Properties predicted by machine learning for possibly hypothetical materials (not first-principles results):

compound & space group & case & functional & result \\
\hline
NbSc₂Zr₂Ba₅N₁₀ & Cmm2 & - & ML-r2SCAN+rVV10 & shear elastic modulus 41.4 GPa \\
Bi₃MgNaSe₇ & P2/m & (100) slab, from the bulk band edges & ML-r2SCAN+rVV10 & ionization potential 5.26 eV \\